{"compound": "Cu₁₆Zn₇MnSn₈Te₂₄O₈", "space_group": "P1", "method": "ML-HSE06", "predicted band gap [eV]": 0.46}